- CaCu4Ga (P-6m2): ML-r2SCAN highest spin moment in any atom-centred sphere 0.22 μB